Rough figures, taken from calculations and perturbed at random

corundum (Al2O3), N_O-Zr_Al pair
functional: approximate HSE06
complex binding energy for total charge -2: -0.53 eV